Rough figures, taken from calculations and perturbed at random

* alpha-Al2O3 in R-3c, one Si atom in place of a host Al atom adjacent to C substituting for O: approximate HSE06 ε(+1/0) above the valence band maximum 2.28 eV
* β-Si3N4, B on Si's site next to C on N's site: approximate HSE06 binding energy associated with B_Si(0) + C_N(+1) + h⁺ → B_Si–C_N(+2) 1.25 eV
* h-BN in P63/mmc, N vacancy: approximate HSE06 transition level above valence band (+1/0) 3.39 eV
* wurtzite GaN, complex of C substituting for N and a Fe atom occupying a Ga site: approximate HSE06 fixed-charge binding energy (q = -1) -0.38 eV
* WS2, In_int with charge +1, bulk 2H: approximate r2SCAN (remark: r2SCAN's barrier changed by -0.28 eV from the smaller supercell to the larger, so it may not be converged in the cell's size) migration barrier (within the (0 0 1) plane) 1.13 eV
* low quartz (SiO2), single N atom replacing O paired with Ga on the Si sublattice at nearest-neighbour distance: approximate HSE06 -1/-2 level relative to the VBM 5.47 eV
* bixbyite Sc2O3, Mg on Sc's site next to a vacancy of Sc: approximate HSE06 (remark: Mg_Sc–v_Sc(-4) may not be converged) ε(-1/-4) referenced to the valence band edge 2.45 eV
* rutile GeO2, nearest-neighbor pair of Sb substituting for Ge and As substituting for Ge: approximate HSE06 thermodynamic +2/0 level above the valence band 3.07 eV
* monoclinic HfO2, Sr substituting for Hf as a nearest neighbour of Al on the Hf sublattice: approximate HSE06 (remark: the host may rearrange around Al_Hf–Sr_Hf(0); the host may rearrange around Sr_Hf(0)) neutral-state association energy 2.2 eV
* hexagonal La2O3, complex of silicon replacing a lanthanum atom and yttrium on the lanthanum site: approximate HSE06 binding energy when E_F lies at mid-gap 0.19 eV
* GaP in F-43m, Se migration by the vacancy mechanism, zinc-blende, on P's site, paired with a vacancy of P, charge -2: approximate r2SCAN hopping barrier for long-range diffusion (in all three dimensions) 3.3 eV
* monoclinic ZrO2, Mg on Zr's site next to Nb on Zr's site: approximate HSE06 pair binding energy at total charge -1 0.31 eV
* Si in Fd-3m, O migration by the vacancy mechanism, diamond-cubic, on Si's site, paired with a vacancy of Si, charge -1, unpaired electrons: 1: approximate HSE06 (remark: The program warned of excitonic_instability at the lowest form or on the highest hop, so an electronic state may not be the lowest; In HSE06 the form with 3 unpaired electrons is 0.09 eV lower, and its own barrier is 2.28 eV) energy barrier for diffusion (excluding formation) (in all three dimensions) 1.94 eV
* 4H-SiC in P63mc, complex of interstitial O and As on the Si sublattice at nearest-neighbour separation: approximate HSE06 energy released by the reaction As_Si(+1) + O_i(-2) → As_Si–O_i(-1) 0.73 eV
* ZnSe in F-43m, interstitial La atom with charge +3, zinc-blende: approximate r2SCAN hopping barrier for long-range diffusion (in all three dimensions) 0.65 eV
* bulk 2H-MoS2, 1NN complex of one P atom in place of a host S atom with the Nb-on-Mo substitution: approximate HSE06 E_B (neutral) -0.12 eV
* zinc-blende AlAs, interstitial Ge with charge +2: approximate r2SCAN hopping barrier for long-range diffusion (in all three dimensions) 1.39 eV
* ZnO in P63mc, potassium migration by the interstitial mechanism, wurtzite, charge +1: approximate r2SCAN hopping barrier for long-range diffusion (within the (0 0 1) plane) 0.19 eV
* wurtzite AlN in P63mc, V_Al vacancy beside a Zn_Al substitution: approximate HSE06 (remark: Zn_Al–v_Al(-4) may not be converged; Zn_Al–v_Al can rearrange into a lower defect; v_Al can rearrange into a lower defect) pair binding energy for a Fermi level at the conduction band's bottom -1.31 eV
* rutile SnO2 in P42/mnm, Zn at a Sn site: approximate HSE06 transition level above valence band (+1/0) 0.84 eV
* rhombohedral LiTaO3, Pd(i), q = 0: approximate r2SCAN (remark: In r2SCAN a form with the displaced host atom further from the guest, or the host further rearranged, lies up to 0.4 eV below the lowest compact form) migration enthalpy (within the (0 0 1) plane) 0.2 eV
* InGaZnO4 in P2/m, F on O's site next to W on In's site, an ordered alloy: approximate HSE06 binding energy with the Fermi level at the conduction band's bottom -0.11 eV
* fcc Au, interstitial B atom: approximate r2SCAN energy barrier for diffusion (excluding formation) (in all three dimensions) 0.59 eV
* zircon-type HfSiO4, complex of titanium substituting for hafnium and a hydrogen atom at an interstitial site: approximate HSE06 binding energy evaluated at mid-gap 0.66 eV
* zinc-blende InP, P atom occupying an In site paired with P replacing an In atom: approximate HSE06 pair binding energy for a Fermi level at the valence band's top -0.75 eV
* tetragonal SrTiO3 in I4/mcm, Mg_Ti-H_i pair: approximate HSE06 (remark: sensitive to the host's soft mode; the perfect host can distort, which the reference lacks; the host may rearrange around Mg_Ti–H_i(+1); the host may rearrange around Mg_Ti(0)) binding energy of the +1 complex 0.16 eV
* β-Ga2O3, complex of F replacing an O atom and a H interstitial: approximate HSE06 (+2/0) level measured from the valence band maximum 3.62 eV
* HfZrO4 in Pc, first-neighbour pair formed by the W_Hf substitutional defect and the La-on-Hf substitution, an ordered alloy: approximate HSE06 neutral complex dissociation energy 2.81 eV
* MgO in Fm-3m, nearest-neighbour pair of a single O vacancy and substitutional Ga on the Mg site: approximate HSE06 transition level above valence band (+2/+1) 2.63 eV
* TaN, Ag substituting Ta and migrating via a Ta vacancy, WC-type: approximate r2SCAN hopping barrier for long-range diffusion (within the (0 0 1) plane) 3.14 eV
* zinc-blende GaAs, complex of As substituting for Ga and Cu at a Ga site: approximate HSE06 energy gain upon As_Ga(+1) + Cu_Ga(-1) → As_Ga–Cu_Ga(0) 1.18 eV
* zinc-blende GaSb in F-43m, single Ga vacancy paired with Be at a site normally held by Ga at nearest-neighbour distance: approximate HSE06 (remark: Be_Ga–v_Ga(-1) may not be converged) binding energy with pair and constituents neutral 0.84 eV